crystal & method & grain boundary segregation free energy [eV] \\
\hline
Ga in the Ru matrix (T = 850 K) & ML-r2SCAN & -0.53 \\
Be in the Mo matrix (T = 750 K) & ML-r2SCAN & -1.33 \\